compound & space group & case & method & result \\
\hline
CsMnRhCl6 & P312 & - & ML-r²SCAN+U+rVV10 shifted to the HSE06 gap & direct-transition absorption onset at α = 1 × 10⁴ cm⁻¹ 3.41 eV \\
SnBe6La2Ca3P6O29 & P2_1/c & - & ML-r2SCAN & vibrational Helmholtz energy A_vib at 100 K 94.9 meV atom⁻¹ \\
Ga3Cs2 & R-3m & - & ML-r2SCAN & energy separation ΔE to the next valence band 0.438 eV \\
Si7Rh2Au2N2 & C2/m & - & ML-r2SCAN & minimum principal-axis bare plasma energy ħω_p,min 2.21 eV \\
VSe5 & P21/m & - & ML-r²SCAN+rVV10 & real part of the relative permittivity at 633 nm 7.7 \\
WMnSe2S2 & P2_1 & - & ML-r²SCAN+U+rVV10 and HSE06 & combined IR intensity of all vibrational modes 470 km/mol \\
Ag3AsS4 & Pmn2_1 & - & ML-r²SCAN shifted to the HSE06 gap & refractive index at a wavelength of 589 nm 3.02 \\
Ga2Ta2Zr & P4/mbm & - & ML-r2SCAN & abs. cross section per particle volume (small sphere in water, 400–700 nm) 13.2 μm²/μm³ \\
Rh4Mg3Si13 & Pm-3n & - & ML-r2SCAN & total magnetic moment per atom 0.000 Bohr magnetons per atom \\
Ni4CoAl & P-1 & - & ML-r2SCAN & visible light transmittance of a 10 nm film 23.0 % \\
BiCl3O12 & P6_3/m & (10-10) slab & ML-r2SCAN & predicted E_gap at the surface 4.15 eV \\
Cr4MnHgSe8 & F-43m & at 300 K & ML-r2SCAN & phonon thermal conductivity for a grain size of 100 nm 2.52 W/m·K \\
PdCaP & I4_1md & - & ML-r2SCAN & plasma frequency along the direction where it is lowest 3.70 eV \\
Sn5Co6B2 & P-62m & - & ML-r2SCAN & abs. cross section per particle volume (small sphere in water, 400–700 nm) 11.9 μm²/μm³ \\
Au4Pd2IrSr & P-3 & - & ML-r2SCAN & reflectance at the local minimum of the reflection spectrum 51.1 % \\
RhSrSi3 & I4mm & - & ML-r2SCAN & reflectivity (550 nm) 52.9 % \\